## non-crystalline Y53F47 (at.%, mass density 2.279 g cm⁻³)
ML-r2SCAN+rVV10 results
remark: a learned potential made the glass
mean bond length: 2.47 Å

## non-crystalline (Y2O3)0.442(Al2O3)0.225(HfO2)0.183(SrO)0.15
ML-r2SCAN+rVV10 results
remark: a learned potential made the glass
mean bond length: 2.21 Å